Machine-learning estimates for known or invented materials (not simulated directly).

Crystal, Symmetry, Functional, DOS at the Fermi level [per eV per atom]
monoclinic InSbPd16Pt4, C2/m, ML-r2SCAN, 1.12
trigonal Tl6Hg3Ge2Bi8Se11, P3m1, ML-r2SCAN+rVV10, 0.0602